Estimated by a model fitted to DFT

According to ML-predicted HSE06, the W–O complex (W(Hf)–O(i)) in polar orthorhombic HfO2 [Pca2_1, No. 29] has a complex binding energy (Fermi level at the host's own trapped hole's level, positive = bound) of -1.22 eV. At the ML-predicted HSE06 level, the As–vacancy complex (As(Zn)–v(Zn)) in wurtzite OZn shows a complex binding energy (Fermi energy at mid-gap, positive = bound) of 3.09 eV. According to ML-estimated HSE06, the Ga–H complex (Ga(N)–H(i)) in hexagonal GaN has a complex binding energy (neutral pair from neutral constituents, positive = bound) of 2.2 eV. According to surrogate HSE06, the Be–Cu complex (Be(Si)–Cu(i)) in alpha-quartz O2Si [P3_221, No. 154] has a complex binding energy (Fermi energy at mid-gap, positive = bound) of 3.26 eV.